# Estimates from a network trained on simulations for known or invented materials (not calculations)

With ML-r2SCAN meta-GGA, we obtain for Rh2Ir7Pt [Pm] an incompressibility of 353 GPa.
Calculations on Ba2IrPd2Pt [I4/mmm] with ML-r2SCAN meta-GGA yield a plasma frequency of 3.28 eV.
Calculations on Se0.73S0.27 glass with ML-r²SCAN+D3 (remark: a learned potential made the glass) yield a formation energy E_f of 0.08 eV atom⁻¹.
With ML-HSE06 hybrid DFT, we obtain for CoAl2F9 [C2/m] an estimated band gap of 4.14 eV.
Calculations on Y2MgRh4Al [I4/mmm] with ML-r2SCAN meta-GGA yield a plasma frequency of 4.25 eV.
Calculations on ordered Mg0.8Zn0.2S(13-5) [C2/m] with ML-r²SCAN+rVV10 yield an ionization energy of 5.70 eV.
Calculations on Y2CuAg2Sb12 [P2/m] with ML-r²SCAN+rVV10 yield an incompressibility of 61 GPa.
With ML-HSE06 hybrid DFT, we obtain for PrCd2Si3As3P4(100) [P-4b2] (from the bulk band edges) (remark: 4f levels left out) an ionization energy of 5.02 eV.